# Values estimated by a neural network for known or invented materials

Crystal  Space group  System  Theory  Result
La9Zn3Si3Ru  No. 69  (211) slab  ML-DFT-r2SCAN  E_vac − EF 2.8 eV
Ag2AsS2  No. 7  -  ML-DFT-r2SCAN  κL (avg., isotopically pure, 300 K, r2SCAN-BTE) 0.4 W/mK
Sr3SeO2  No. 9  -  ML-DFT-r2SCAN  κL (avg., isotopically pure, 300 K, r2SCAN-BTE) 2.3 W/mK
Sc2Co2Zn  No. 71  -  ML-DFT-r2SCAN  heat of formation -0.3 eV per atom